monoclinic (OF2)(PF5) [No. 12] was studied in ML-r2SCAN+rVV10, where its average electron effective mass equals 11.6 m₀.
Within ML-HSE06, C on O's site in In2O3 [C2/m] (remark: further charges may be stable) is found to have a donor level (1+/0) above E_v of 2.36 eV.
Within ML-r2SCAN, from the Fermi surface, Na7GaAs2 [Immm] is found to have an average plasma frequency ω_p of 2.15 eV.
Within ML-r2SCAN, tetragonal La2Zn3Ni4Sb4IrAu2 [No. 129] is found to have an unscreened plasma frequency of 3.59 eV.
Ba2SrLaSe4 [C2/m] was studied in ML-r2SCAN+rVV10, where its formation energy equals -2.33 eV per atom.
amorphous (Si0.57Ti0.43)O2 was studied in ML-r2SCAN+rVV10 (remark: a learned potential made the glass), where its mass density (ρ) equals 2.74 g cm⁻³.
amorphous Nb12Si20Ge14S54 was studied in ML-r2SCAN+rVV10 (remark: a learned potential made the glass), where its Young's modulus equals 26.0 GPa.
The (0001) facet of joséite-B (Bi4Te2S) was studied in an ML model of the study of adsorption in HSE06+D4 (starting from r2SCAN's structures), where its adsorption energy E_ads of OH calculated using HSE06 with the D4 dispersion correction equals 1.26 eV.
double-layer LuSbSe4 was studied in ML-r2SCAN+rVV10 (remark: this method failed a lab check), where its work of separation W_sep equals 0.286 J/m2.
Within ML-r2SCAN, Sc2InGa [Pmma] is found to have an unscreened plasma frequency of 3.11 eV.
Within ML-DD-RSH-CAM, the point defect Si_{Ga} in cubic InGa7N8 [No. 216] (remark: further charges may be stable) is found to have a donor level (1+/0) above E_v of 2.81 eV.
The point defect Ho_{Ca} in orthorhombic CaTi2O5 [No. 55] (under the most favorable growth conditions for the defect) was studied in ML-r2SCAN with HSE06 band edges (remark: further charges may be stable), where its defect formation energy at mid-gap equals -1.79 eV.
Fd-3m Ti2C(111) on R-3m Bi2Te2Se(0001) was studied in ML-r2SCAN+rVV10 (remark: this method failed a lab check), where its W_sep equals 2.30 J/m2.
Rh (111) bonded to SnO2 (110) was studied in ML-r2SCAN+rVV10 with HSE06 band edges, where its barrier height Φ_Bn equals 0.17 eV.
Within ML-r2SCAN with HSE06 band edges, TiPt8 on ZnSe(001) (remark: this method failed a lab check) is found to have a barrier height Φ_Bn of 1.27 eV.
amorphous SiO2/HfO2 with an oxide layer of 75% Sc and 25% La was studied in ML-r2SCAN (remark: a learned potential made the glass; this method failed a lab check; the HfO2 is largely crystalline), where its change in threshold voltage equals -0.282 V.
amorphous Se81Ca19 oxide was studied in ML-r2SCAN (remark: a learned potential made the glass), where its zero-frequency dielectric constant equals 9.1.
Within ML-r2SCAN, orthorhombic GdNiSi2 [No. 63] is found to have a bulk elastic modulus of 128 GPa.
NaSmPd6O8 [Pm-3] was studied in ML-HSE06 (remark: 4f levels left out), where its estimated energy band gap equals 0.00 eV.
Within ML-r2SCAN+rVV10 with HSE06 band edges, the point defect N_{Ge} in orthorhombic germanium monosulfide (GeS) [No. 62] (remark: further charges may be stable) is found to have a donor level (1+/0) above E_v of 0.38 eV.
Within ML-r2SCAN, RbLa2Au4 [I4/mmm] is found to have a rigidity modulus of 15.6 GPa.
Within ML-r2SCAN+rVV10 with HSE06 band edges, the point defect Ti_{Si} in tetragonal Cu2CdSiTe4 [No. 121] (under the most favorable growth conditions for the defect) (remark: further charges may be stable) is found to have a defect formation energy at mid-gap of 0.86 eV.
monoclinic Li2PbYBi5Sb [No. 5] was studied in ML-r2SCAN+rVV10, where its bulk elastic modulus equals 39.9 GPa.
The point defect H_{i} in monoclinic Cu2Al2TeS3 [No. 5] (under the most favorable growth conditions for the defect) was studied in ML-r2SCAN with HSE06 band edges (remark: further charges may be stable), where its defect formation energy at mid-gap equals 1.66 eV.